Surrogate-model predictions

ML-predicted r2SCAN gives Brᵢ migration in diamond-cubic silicon (Fd3̄m, cubic) (singly negative) a migration barrier of 1.14 eV.

ML-estimated r2SCAN gives the B–vacancy pair moving on the Zr sublattice in tetragonal zirconium dioxide (P4₂/nmc, tetragonal) (net charge -5) a migration barrier of 2.29 eV.

surrogate HSE06 gives Fe migration by the vacancy mechanism in GeO2 (P42/mnm) (rutile, on Ge's site, paired with a vacancy of Ge, charge 0) a migration barrier of 3 eV.

ML-estimated r2SCAN predicts that the Nb–vacancy pair moving on the Cd sublattice in zinc blende cadmium telluride (F4̄3m, cubic) (singly negative) has a migration barrier of 1.45 eV.

ML-predicted r2SCAN predicts that Reᵢ migration in 3C-silicon carbide (F4̄3m, cubic) (triply positive) has a migration barrier of 2.67 eV.

ML-r2SCAN gives Cr migration by the interstitial mechanism in ZnSe (F-43m) (zinc-blende, charge +2) a migration barrier of 0.69 eV.

ML-predicted r2SCAN gives Tiᵢ migration in zinc blende gallium antimonide (F4̄3m, cubic) (net charge 0) a migration barrier of 1.21 eV.